A fitted model's guesses for materials that may not exist:

With ML-r2SCAN, we obtain for YP5O14 in P1 a static relative permittivity of 5.86.
Calculations on Zn8I3Cl21 in P21212 with ML-r2SCANh yield a static relative permittivity of 5.83.
With ML-r2SCAN, we obtain for monoclinic K2ZrF6 in C2/c a static relative permittivity of 8.2.
Calculations on hexagonal NaLiSn2Te3 in P6322 with ML-r2SCAN and r2SCAN+rVV10 yield a static relative permittivity of 69.